Machine-learning estimates for possibly hypothetical materials.

When the Ga–Ta antisite pair in Ta3Ga2 intermetallic in P4/mbm, tetragonal (charge: 0) is calculated with ML-r2SCAN, the close anti-site pair energy is 4.26 eV.
We ran ML-r2SCAN+rVV10 on monolayer WSi2N4 on Cr(110) and found that its ideal work of separation (unrelaxed) is 0.98 J/m².
We ran ML-r2SCAN+rVV10 on amorphous Nb9Se91 (remark: a learned potential made the glass) and found that its mass density (ρ) is 4.31 g/cm3.
When Lu3C2 in P63/mmc is calculated with ML-PBEsol, the bulk modulus K is 91 GPa.
We ran ML-r2SCAN on Zn6Te3Se4S2O9 in P4, tetragonal and found that its electron effective mass is 0.89 m₀.
When a crystalline TaVN2 electrode on a-HfO2 is calculated with ML-r2SCAN (remark: a learned potential made the glass), the work of separation W_sep without relaxation is 2.37 J/m².
We ran ML-r2SCAN+U on the bismuth cobalt oxide Bi2Co2O7 in Fd-3m, cubic and found that its formation energy is -1.10 eV/atom.
When Mg9SeS8 in P21/c is calculated with ML-r2SCAN+rVV10, the mean linear CTE at room temperature is 14.0 ppm/°C.
We ran ML-r2SCAN on the (110) surface of Mg2SiC in Cmcm and found that its surface energy per unit area is 0.90 J/m².
We ran ML-r2SCAN+rVV10 on the holmium silver sulfide HoAgS2 in P-421m, tetragonal and found that its electron effective mass is 0.44 m₀.
We ran ML-HSE06 with spin–orbit coupling on the InP–InAs0.3125P0.6875 heterointerface grown on In0.625Al0.375As(001) (remark: this method failed a lab check) and found that its valence band discontinuity ΔE_v (positive if higher in InP) is -0.15 eV.
We ran ML-r2SCAN on Sn2Sb3Pb9Br3O18 in Pm, monoclinic and found that its formation energy is -1.42 eV/atom.